## potassium magnesium fluoride [Pnma]
ML-r2SCAN+rVV10 results
estimated electronic band gap: 7.7 eV

## cubic SrN2O6(111)/cubic TiN(100)
ML-r2SCAN+rVV10 results
remark: this method failed a lab check
interface separation energy: 1.2 J m⁻²

## Tl3MnBr6 [P-1]
ML-r2SCAN+U+rVV10 results
estimated electronic band gap: 0.0 eV

## PbErCuSe3 [Pnma]
ML-DD-r2SCANH with spin-orbit coupling results
remark: 4f levels left out
estimated electronic band gap: 1.8 eV

## Hf3Mo on amorphous Al2O3 with 4.5 O/nm² between them
ML-DFT-r2SCAN results
remark: a learned potential made the glass; this method failed a lab check
EWF: 3.6 eV

## amorphous Hf60Ti21Zr11Ta8 oxide
ML-r2SCAN with HSE06's shift results
remark: a learned potential made the glass; this method failed a lab check
estimated Tauc-plot optical bandgap: 4.4 eV

## SrIrIn [C2/m]
ML-DFT-r2SCAN results
shear modulus μ: 26 GPa

## La10Hf2Zr3Te25 [Pnma], temp. 300 K
ML-r2SCAN+rVV10 results
lattice thermal conductivity κ_pure of isotopically pure material: 0.9 W/mK

## CaBeSiB14 [Imma]
ML-r2SCANh results
formation energy per atom: -0.2 eV/atom

## Hf7Si [P6_122]
ML-DFT-r2SCAN results
shear modulus μ: 60 GPa

## Ti3ZrN4 (11-20) surface [P3m1]
ML-DFT-r2SCAN results
work function: 3.1 eV

## amorphous silicon zirconium oxynitride (Zr/(Si+Zr) = 0.1, N/(N+O) = 0.62)
ML-r2SCAN+rVV10 results
remark: a learned potential made the glass
density ρ: 3.1 g/cm^3

## cubic ScPt3(111) on top of cubic C(110)
ML-r2SCAN+rVV10 with HSE06 band edges results
remark: this method failed a lab check
n-type Schottky barrier height: 4.3 eV

## amorphous In44Sn32Au24 oxide
ML-r2SCAN with HSE06's shift results
remark: a learned potential made the glass; this method failed a lab check
estimated Tauc-plot optical bandgap: 2.3 eV

## Sc18Ge4As2P5Se7 [C2/m]
ML-DFT-r2SCAN results
Drude plasma energy ħΩ_p: 2.9 eV

## K3PuSnP2S9 [P2_1/c]
ML-r2SCAN and r2SCAN+rVV10 results
ε_inf: 4.6

## Fe-Sb metallic glass (25 at.% Sb, balance Fe)
ML-r2SCAN+rVV10 results
remark: a learned potential made the glass
E_form: 0.1 eV/atom

## WSb2O8 [Cmcm]
ML-r2SCAN+rVV10 results
remark: without LO-TO splitting
maximum zone-center phonon frequency (no LO-TO splitting): 961 cm-1

## C2/m TaTe2(20-1) on Pnma SrZnO2(100)
ML-r2SCAN+rVV10 with HSE06 band edges results
remark: this method failed a lab check
n-type Schottky barrier height: 3.2 eV

## bcc Na(110) on top of monoclinic Cu2SiS3(010)
ML-r2SCAN+rVV10 with HSE06 band edges results
remark: this method failed a lab check
n-type Schottky barrier height: 1.0 eV

## Ir4Al [I4/m], (001) surface
ML-DFT-PBEsol results
surface energy σ: 2.8 J m⁻²

## silver bismuth selenide [P4/mmm]
ML-r2SCAN+rVV10 results
Drude plasma energy ħΩ_p: 2.3 eV

## a-Al0.46Mg0.45Si0.06La0.03O1.31
ML-DFT-r2SCAN results
remark: a learned potential made the glass
E_form: -3.0 eV/atom

## Y2ScSb3MoO13 (011) surface [P-1]
ML-r2SCAN+rVV10 results
surface energy σ: 0.9 J m⁻²

## Hf2Zr3TiN6 [C2/m]
ML-DFT-r2SCAN results
shear modulus μ: 165 GPa

## GdBrF [R3m]
ML-r2SCAN+rVV10 results
formation energy per atom: -2.9 eV/atom

## hexagonal TaB2(0001) on top of triclinic Nb2Se9(001)
ML-r2SCAN+rVV10 with HSE06 band edges results
remark: this method failed a lab check
n-type Schottky barrier height: 0.8 eV

## Ag3TaS2Se2 (010) surface [Cmm2], from the bulk band edges
ML-DFT-HSE06 results
ionization energy: 5.5 eV

## Ca3SbN [P6322]
ML-DFT-r2SCAN results
clamped-ion permittivity ε∞ computed with the r2SCAN functional: 9

## AlGaN (Al content 12.5%)/InAlN (In content 6.25%) heterostructure grown on In0.3125Ga0.6875N(0001)
ML-HSE06+SOC results
remark: this method failed a lab check
ΔEc (In0.0625Al0.9375N relative to Al0.125Ga0.875N): 0.8 eV

## InGaAs (In content 37.5%)/InGaP (In content 62.5%) heterostructure grown on InP(001)
ML-HSE06+SOC results
remark: this method failed a lab check
ΔEv (In0.375Ga0.625As relative to In0.625Ga0.375P): 0.3 eV

## amorphous Sn16Ga8Si9Se67
ML-r2SCAN+D3 results
remark: a learned potential made the glass
E_form: -0.3 eV/atom